Estimates, from a fitted model

For each compound: ML-estimated Debye temperature [K]; ML-estimated modulus of compression [gigapascals]; ML-estimated thermal conductivity [W/(cm K)]; ML-estimated highest Γ-point phonon frequency [cm⁻¹]; ML-estimated formation enthalpy per atom [eV atom⁻¹]
AgH3IN, 159, 17.7, 0.0067, 2400, -0.30
Li0.3S1.26Se0.74Ta, 229, 71, 0.0294, 430, -1.20
Ce0.87Ni0.13Te2, 194, 54, 0.0171, 180, -1.30
LaLiSb2, 249, 54, 0.151, 260, -1.01
BaErRbTe3, 157, 25.7, 0.0101, 150, -1.68
CuIr2Te3.9Se0.1, 163, 83, 0.0396, 210, -0.28
TbRu4Sb12, 262, 102, 0.0224, 240, -0.34
LuAgNi4, 323, 152, 0.314, 310, -0.29